Machine-learning estimates, not calculations

We ran ML-predicted r2SCAN+rVV10 on RuAl(100) (Pm-3m) on top of Co2MnSi(111) (Fm-3m) and found that its work of separation is 5.34 J/m².
When AlPO4(10-10) (P3_121) on top of PbO(100) (Pbcm) is calculated with ML-predicted r2SCAN+rVV10, the work of separation is 0.26 J/m².